# Predictions of a model fitted to DFT for real and hypothetical materials (not calculations)

Calculations on calcium sulfide (100) grown on CuBS₂ (110) with ML-r2SCAN+rVV10 with HSE06 band edges yield a valence-band edge of CaS above that of CuBS₂ of 0.08 eV. Calculations on niobium dissolved at low concentration in rhodium (Rh) (Fm3̄m, cubic) with ML-DFT-r2SCAN yield an E_sol relative to the pure solute element of -2.01 eV. Calculations on the (1 1 2) Mo₅SiAs₂ surface (I4/mcm, tetragonal) with ML-BEEF-vdW, on RPBE's structures yield a BEEF-vdW oxygen adsorption energy E_ads of -1.25 eV. Calculations on K on the Ba site (K(Ba)) in BaAu₂SiS₄ (P422, tetragonal) with ML-r2SCAN with HSE06 band edges (remark: further charges may be stable) yield an ε(-/0) − Ev of 0.05 eV. With ML-DFT-r2SCAN, we obtain for Y₄Ta₉IrSe₂S₂ (P4mm, tetragonal) a plasma energy of 3.16 eV. With ML-DFT-r2SCAN, we obtain for Ti₆NiAs₂ (P6̄2m, hexagonal) a compression modulus of 149 GPa. With ML-DFT-r2SCAN, we obtain for Rh2AuIn2 (P4/mbm) a predicted E_gap of 0.00 eV. With ML-DFT-r2SCAN, we obtain for a-ZrO₂ with a CoLa overlayer (remark: a learned potential made the glass; this method failed a lab check) an effective work function (EWF) of 3.55 eV. Calculations on the (1 1 2) ScGe₅Al surface (P4/mmm, tetragonal) with ML-DFT-r2SCAN yield a vacuum work function of 4.36 eV. With ML-r2SCAN+U, we obtain for Al₂VBO₆ (Pnma, orthorhombic) an effective mass of a hole (m*h) of 12.5 m_e. With ML-r2SCAN+rVV10, we obtain for Pnma NdScO3(001) on P4/mmm K2PdCl4(001) (remark: this method failed a lab check) a work of separation (WoS) of 0.33 J m-2. Calculations on the (1 1 1̄) Ba₃Ge₂As₄ surface (C2/c, monoclinic) with ML-r2SCAN+rVV10 yield a surface energy per unit area of 0.60 J m-2.